Machine-learning estimates, not calculations

rhombohedral LaAlO3 (R-3c), N on O's site next to Si on Al's site; ML-estimated HSE06 (remark: shallow levels aren't counted); trap level E_t − E_v (+4/+2) 1.06 eV
cubic Y2O3 (Ia-3), Na on Y's site next to interstitial Mn; ML-predicted HSE06 (remark: shallow levels aren't counted); trap level E_t − E_v (0/-1) 3.43 eV
β-Ga2O3 (C2/m), Lu on Ga's site next to Mo on Ga's site; surrogate HSE06 (remark: shallow levels aren't counted); trap level E_t − E_v (+1/0) 3.13 eV
monoclinic ZrO2 (P21/c), Re on Zr's site next to W on Zr's site; ML-predicted HSE06 (remark: shallow levels aren't counted); trap level E_t − E_v (-2/-3) 5.01 eV
α-Al2O3 (R-3c), Se on O's site next to interstitial Ni; ML-HSE06 (remark: shallow levels aren't counted); trap level E_t − E_v (+3/+2) 1.14 eV
o-HfO2 (No. 29), complex of interstitial F and Nb incorporated on the Hf sublattice (F_i–Nb_Hf); ML-estimated HSE06 (remark: shallow levels aren't counted); trap level E_t − E_v (+1/0) 0.99 eV
beta-Si3N4 (No. 176), complex of interstitial H and Zr incorporated on the Si sublattice (H_i–Zr_Si); ML-predicted HSE06 (remark: shallow levels aren't counted); trap level E_t − E_v (-2/-3) 5.54 eV
fluorite CeO₂, Ag-for-Ce substitution next to F at an interstitial site; estimated HSE06 (remark: shallow levels aren't counted); trap level E_t − E_v (-2/-4) 1.87 eV
wurtzite AlN (No. 186), complex of Ta incorporated on the Al sublattice and As incorporated on the Al sublattice (Ta_Al–As_Al); ML-HSE06 (remark: shallow levels aren't counted); trap level E_t − E_v (+1/0) 4.01 eV
zinc-blende InP (No. 216), complex of Ga incorporated on the P sublattice and Cl incorporated on the P sublattice (Ga_P–Cl_P); ML-HSE06 (remark: shallow levels aren't counted); trap level E_t − E_v (+3/+2) 0.02 eV
hexagonal La2O3 (P-3m1), C on La's site next to Ga on La's site; ML-HSE06 (remark: shallow levels aren't counted); trap level E_t − E_v (+4/+3) 0.35 eV
alpha-BeO, complex of Cl incorporated on the O sublattice and B incorporated on the Be sublattice (Cl_O–B_Be); ML-estimated HSE06 (remark: shallow levels aren't counted); trap level E_t − E_v (+2/0) 5.94 eV
alpha-quartz SiO2 (P3221), F on O's site next to Te on O's site; ML-HSE06 (remark: shallow levels aren't counted); trap level E_t − E_v (+1/-1) 4.98 eV
rutile TiO2 (P42/mnm), N on O's site next to Re on Ti's site; surrogate HSE06 (remark: shallow levels aren't counted); trap level E_t − E_v (0/-1) 2.99 eV
rutile SnO2, complex of interstitial H and Ca incorporated on the Sn sublattice (H_i–Ca_Sn); estimated HSE06 (remark: shallow levels aren't counted); trap level E_t − E_v (0/-1) 0.88 eV
fluorite CaF2, complex of interstitial Co and W incorporated on the Ca sublattice (Co_i–W_Ca); estimated HSE06 (remark: shallow levels aren't counted); trap level E_t − E_v (+3/+2) 4.62 eV